Output of a DFT surrogate for real and hypothetical materials.

OS7 (P2_1), carriers: holes
functional: ML-HSE06 with spin-orbit coupling where it matters, averaged at 300 K, over all directions
mean hole mass in HSE06: 2.40 mₑ

CuTa3O8 (C2/m)
functional: ML-r2SCAN+rVV10
hole mass: 6.7 m_e

NiMo3F20 (P-1)
functional: ML-r2SCAN+U
hole mass: 21.9 m_e

SrBe4Tl2As2W6O23 (R3)
functional: ML-r2SCAN
hole mass: 5.5 m_e

GeSi2Te4S2 (I-42d)
functional: ML-r2SCAN+rVV10
hole mass: 0.95 m_e

Y6Ni5H30Br10N4 (Pnma)
functional: ML-r2SCAN+U+rVV10
hole mass: 5.0 m_e

C11H15FN2O5 (C2)
functional: ML-r2SCAN+rVV10
hole mass: 10.6 m_e

Sm2Be2Zn6GeAs4O19 (C2)
functional: ML-r2SCAN
hole mass: 5.0 m_e

Ca5Sn2N6 (Pmmn)
functional: ML-r2SCAN
hole mass: 1.31 m_e

Rb2PoI6 (I4/m)
functional: ML-r2SCAN+rVV10
hole mass: 1.41 m_e

Y2W3O12 (R-3c)
functional: ML-r2SCAN
hole mass: 9.9 m_e

K(BF4)Xe2 (I-4)
functional: ML-r2SCAN+U
hole mass: 6.0 m_e

K3Cu2AsO6 (C2/m)
functional: ML-r2SCAN
hole mass: 7.0 m_e

HfPbS4O16 (Pnma)
functional: ML-r2SCAN+rVV10
hole mass: 13.6 m_e

C9H14ClNO4 (P-1)
functional: ML-r2SCAN+rVV10
hole mass: 10.7 m_e

CsCd3P7 (P2_1/c)
functional: ML-r2SCAN
hole mass: 0.82 m_e

SrTiNbTl5Te2Se9 (P2_12_12)
functional: ML-r2SCAN+rVV10
hole mass: 0.88 m_e

BaGa4O7 (C2/c)
functional: ML-r2SCAN
hole mass: 2.62 m_e

HSb2IO8 (P-1)
functional: ML-r2SCAN+rVV10
hole mass: 4.3 m_e

CsRuInH6 (P312)
functional: ML-r2SCAN
hole mass: 8.2 m_e

Rb2BaP4O12 (Pmn2_1)
functional: ML-r2SCAN
hole mass: 19.0 m_e

Li2VUO6 (Pnn2)
functional: ML-r2SCAN
hole mass: 19.9 m_e

AgCrZrS4 (P2)
functional: ML-r2SCAN
hole mass: 0.81 m_e

CdAl2As2Te (Cmc2_1)
functional: ML-r2SCAN, without spin-orbit coupling, averaged at 300 K, over all directions
mean hole mass: 0.65 mₑ